# ML estimates for real and hypothetical materials (not calculations)

CsHgGaF6 (P312); ML-DFT-r2SCAN; conduction-band effective mass 0.8 m₀
Pt3Sn(111) on YOF(0001) (rhombohedral oxyfluoride structure); ML-r²SCAN+rVV10 (remark: this method failed a lab check); work of separation 0.5 J/m2
orthorhombic WFSn$_{4}$ (Pmm2); ML-DFT-r2SCAN; estimated energy gap 0.0 eV
junction between Zn$_{0.8125}$Mg$_{0.1875}$Te and GaSb, (001) orientation, at the in-plane lattice constant of Zn$_{0.03}$Cd$_{0.97}$S; ML-HSE06 with spin–orbit coupling (remark: this method failed a lab check); band offset CBM(second layer) − CBM(first layer) -0.4 eV